Machine-learning estimates, not calculations

4H-silicon carbide, F-Li pair (Fᵢ–Liᵢ)
functional: surrogate HSE06
association energy (positive = bound) for (Fᵢ–Liᵢ)× formed from Fᵢ′ + Liᵢ•: 1.09 eV

monoclinic hafnia, In-Be pair (In_{Hf}–Beᵢ)
functional: ML-predicted HSE06
remark: shallow levels aren't counted
charge-state transition level (-/2-) referenced to the VBM: 5.6 eV